Compound & Functional & Remark & Electron Schottky barrier [eV] \\
\hline
Y₂Au contact to 4H-SiC(0001̄) & ML-r2SCAN with HSE06 band edges & this method failed a lab check & 1.88 \\